These calculated values have been blurred a little, so none is exact

Formula; System; Theory; (−/0) level relative to the valence band maximum [eV]
m-HfO₂; defect pair of hafnium-site titanium and hafnium-site indium (Ti_Hf–In_Hf); approximate DFT-HSE06; 0.47